Estimates for ideal, clean interfaces

| Compound | Theory | Remark | Result |
|---|---|---|---|
| AgMg (110) in contact with B-terminated HfB2 (0001) | estimated r2SCAN+rVV10 | this method has passed no lab check, and failed one on pairs that react | interfacial cleavage energy 3.1 J m-2 |
| I-42d ZnSnAs2(110) on R-3m Ca2PI(10-14) | estimated r2SCAN+rVV10 | - | work of separation (WoS) 0.73 J m-2 |
| Pnma SnSe(100) on R-3m RbHoSe2(10-11) | estimated r2SCAN+rVV10 | - | work of separation (WoS) 0.31 J m-2 |
| NdOCl (001) covered by Nd2O2Se (0001) | estimated r2SCAN+rVV10 | - | work of separation (WoS) 0.61 J m-2 |
| P42/mnm TaO2(100) on P6/mmm YSi2(10-11) | estimated r2SCAN+rVV10 | - | work of separation (WoS) 0.92 J m-2 |
| YbIn (111) covered by Cu3Au (110) | estimated r2SCAN+rVV10 | - | work of separation (WoS) 2.55 J m-2 |
| TiH2 (101) covered by Nb (110) | estimated r2SCAN+rVV10 | - | work of separation (WoS) 3.51 J m-2 |
| TiIr3 (100) covered by Ga (001) | estimated r2SCAN+rVV10 | - | work of separation (WoS) 4.39 J m-2 |
| Hf2Si (101) covered by Na (110) | estimated r2SCAN+rVV10 | - | work of separation (WoS) 1.07 J m-2 |
| Pd3Te2 (021) covered by ZrPtGe (101) | estimated r2SCAN+rVV10 | - | work of separation (WoS) 2.8 J m-2 |
| LiOH (001) covered by Pt (100) | estimated r2SCAN+rVV10 | this method failed a lab check: work of separation | work of separation (WoS) 0.45 J m-2 |
| IrO2 (110) covered by CoSn2 (100) | estimated r2SCAN+rVV10 | - | work of separation (WoS) 2.08 J m-2 |